Task: estimate the ML-r2SCAN meta-GGA result for MgCu2Ga3 [P6/mmm, No. 191].
Answer: absorptive part of the interband relative permittivity at 1.5 eV 41.2

Q: What does ML-r2SCAN+U give for EuMn4V2Cu9O18 [P4/mmm]?
A: The absorptive part of the interband relative permittivity at 1.5 eV is 2.11.

Task: estimate the ML-r2SCAN meta-GGA result for TiNi4Ag4Bi3 [P321, No. 150].
Answer: absorptive part of the interband relative permittivity at 1.5 eV 30.0

Task: estimate the ML-r2SCAN meta-GGA result for Hf3RhIrPdAl3 [P-6, No. 174].
Answer: absorptive part of the interband relative permittivity at 1.5 eV 24.5

Task: estimate the ML-r2SCAN meta-GGA result for La3Mg3UCu2 [P-62m, No. 189].
Answer: absorptive part of the interband relative permittivity at 1.5 eV 29.9

Q: What does ML-r2SCAN meta-GGA give for Tb2Nb3Si4 [P4_12_12, No. 92]?
A: The absorptive part of the interband relative permittivity at 1.5 eV is 22.7.

Q: What does ML-r2SCAN+rVV10 give for Nb3VSe12 [P3m1, No. 156]?
A: The absorptive part of the interband relative permittivity at 1.5 eV is 8.3.

Task: estimate the ML-r2SCAN meta-GGA result for Ba2Be2Zn3NiAu2 [C2/m, No. 12].
Answer: absorptive part of the interband relative permittivity at 1.5 eV 19.8

Task: estimate the ML-r2SCAN meta-GGA result for Ta3Nb3V11CoRh3 [P4/mmm].
Answer: absorptive part of the interband relative permittivity at 1.5 eV 42.3

Task: estimate the ML-r2SCAN meta-GGA result for CaPt [P4/mmm, No. 123].
Answer: absorptive part of the interband relative permittivity at 1.5 eV 31.5

Q: What does ML-r2SCAN meta-GGA give for La4Al3ZnIn2Ni8 [P-31m, No. 162]?
A: The absorptive part of the interband relative permittivity at 1.5 eV is 21.4.

Q: What does ML-r2SCAN meta-GGA give for CaPdSn6 [Amm2, No. 38]?
A: The absorptive part of the interband relative permittivity at 1.5 eV is 38.8.

Task: estimate the ML-r2SCAN meta-GGA result for ScPb2 [I4/mcm, No. 140].
Answer: absorptive part of the interband relative permittivity at 1.5 eV 32.3

Task: estimate the ML-r2SCAN meta-GGA result for La2Mg4AgSb3 [P-4m2, No. 115].
Answer: absorptive part of the interband relative permittivity at 1.5 eV 17.1

Task: estimate the ML-r2SCAN meta-GGA result for Al8Au2Zn [Cm].
Answer: absorptive part of the interband relative permittivity at 1.5 eV 40.4

Q: What does ML-r2SCAN+rVV10 give for La4Cd2TeP [P3m1, No. 156]?
A: The absorptive part of the interband relative permittivity at 1.5 eV is 13.2.

Q: What does ML-r2SCAN meta-GGA give for YMg5Pt2 [Immm]?
A: The absorptive part of the interband relative permittivity at 1.5 eV is 19.5.

Task: estimate the ML-r2SCAN meta-GGA result for RuPd6Y [P4/mmm, No. 123].
Answer: absorptive part of the interband relative permittivity at 1.5 eV 32.1

Task: estimate the ML-r2SCAN meta-GGA result for CaLa3Ru4S11O3 [P1].
Answer: absorptive part of the interband relative permittivity at 1.5 eV 5.02

Task: estimate the ML-r2SCAN meta-GGA result for Ca3Mg3Ni [P-1, No. 2].
Answer: absorptive part of the interband relative permittivity at 1.5 eV 14.1

Q: What does ML-r2SCAN meta-GGA give for Ba2Ni2Pd [Immm, No. 71]?
A: The absorptive part of the interband relative permittivity at 1.5 eV is 19.2.

Q: What does ML-r2SCAN meta-GGA give for Ca2YZn4Cu2Pd15 [P-4]?
A: The absorptive part of the interband relative permittivity at 1.5 eV is 24.4.

Task: estimate the ML-r2SCAN+rVV10 result for ScSe2 [Immm, No. 71].
Answer: absorptive part of the interband relative permittivity at 1.5 eV 2.29

Task: estimate the ML-r2SCAN meta-GGA result for BaRh6In12 [R-3m, No. 166].
Answer: absorptive part of the interband relative permittivity at 1.5 eV 20.8